{"compound": "Pt₃Ca/amorphous SiO₂ interface", "method": "ML-r2SCAN meta-GGA", "remark": "a learned potential made the glass; this method failed a lab check", "effective work function [eV]": 3.49}